Surrogate-model predictions

{"formula": "film of P-3m1 HfTe2(0001) on Cmcm BaZnOS(110)", "xc": "ML-r2SCAN+rVV10", "remark": "this method failed a lab check: work of separation", "work of separation W_sep [J m-2]": 0.48}
{"formula": "film of Fm-3m Al(111) on Fm-3m Rb2S(111)", "xc": "ML-r2SCAN+rVV10", "remark": "this method failed a lab check: work of separation", "work of separation W_sep [J m-2]": 0.27}
{"formula": "film of Ibam Ti6Ge5(011) on R-3m RbNdSe2(0001)", "xc": "ML-r2SCAN+rVV10", "remark": "this method failed a lab check: work of separation", "work of separation W_sep [J m-2]": 0.38}
{"formula": "film of Fm-3m Li3Sb(110) on P4_12_12 SiO2(001)", "xc": "ML-r2SCAN+rVV10", "work of separation W_sep [J m-2]": 2.1}